{"compound": "amorphous Se0.62Bi0.23Ge0.12S0.03", "method": "ML-r²SCAN with HSE06's shift", "remark": "a learned potential made the glass; this method failed a lab check", "predicted Tauc band gap [eV]": 1.6}